Estimates, from a fitted model

For each compound: ML-estimated second-order elastic constant C44 [GPa]; ML-estimated thermal conductivity [W/(cm K)]
EuTi$_{0.88}$Nb$_{0.12}$O$_{3}$ (europium titanium niobium oxide) 103 0.0305
V-Mo-Pt compound V$_{0.97}$Mo$_{0.03}$Pt 152 0.238
Mg-Ce-Cd compound MgCe$_{4}$Cd 23.1 0.0290
Pt$_{0.99}$Zn$_{0.01}$S (platinum zinc sulfide) 31.4 0.196
Cu-Au compound Cu$_{0.88}$Au$_{0.12}$ 71 2.33
Ti-Nb compound Ti$_{0.05}$Nb$_{0.95}$ (space group Im$\bar{3}$m, no. 229) 22.4 0.311
Sm3Ga10Si4Ni29 79 0.101
Bi$_{0.93}$Sb$_{0.07}$ (bismuth antimonide) 14.6 0.078
Mn$_{2.43}$Fe$_{0.4606}$Zn$_{0.0094}$Ca$_{0.12}$Al$_{1.98}$Ge$_{3}$O$_{12}$ 87 0.0349
Rb$_{4}$EuBr$_{6}$ (rubidium europium bromide) 5.7 0.0076
Ce0.65Eu0.35 18.7 0.057
Rh$_{0.71}$P$_{0.29}$ (rhodium phosphide) 73 0.214
ZnNi$_{6}$Pd$_{3}$F$_{20}$ (zinc nickel palladium fluoride) 43.0 0.0452
Ni-Au compound Ni$_{0.2}$Au$_{0.8}$ 54 1.01
PrGaGeO$_{5}$ 50 0.0305
Tm-Mn compound TmMn 39.1 0.104
Zn$_{0.92}$Mg$_{0.08}$Se (zinc magnesium selenide) 33.4 0.059
Ni$_{3}$Al$_{0.75}$Ge$_{0.25}$ (nickel aluminum germanide) 114 0.179
Ag7Hf6I32Tl 7.9 0.00331
Ca$_{2}$GeSb$_{2}$S$_{7}$ 18.0 0.0083
AlAsS$_{4}$ 18.2 0.0280
TmP0.95V0.05O4 70 0.073
Sn$_{3}$As$_{4}$ (tin arsenide) (space group P6$_{3}$, no. 173) 31.2 0.065
Re$_{3}$Si (rhenium silicide) 133 0.137